ML estimates for materials that may not exist (not calculations):

Compound; Space group; Method; Reflectivity at 650 nm [%]
Ga₂La₈Si; C2/m; ML-r²SCAN; 63
Ga₃InMg₁₀; Pm; ML-r²SCAN; 80
Cu₄V₂Sr₃; P6̄2m; ML-r²SCAN; 55
Cu₂₁Al₇NbZr₁₄; Pmm2; ML-r²SCAN; 57
Sn₉Fe₂Sr₃; Immm; ML-r²SCAN; 59
SnFePt₂; P4/mmm; ML-r²SCAN; 58
Ti2PdP; Cmcm; ML-r²SCAN; 53
Dy3AuAl5; P-62m; ML-r²SCAN; 56
Rh₃Pd₄Ni₃Y₂; P6₃mc; ML-r²SCAN; 64
ZnRu₃Sc₂; P6̄2m; ML-r²SCAN; 62
Fe₁₃Sr₆Si₈Ge₂; Cmmm; ML-r²SCAN; 49
Pt₂GaScBi; F4̄3m; ML-r²SCAN; 53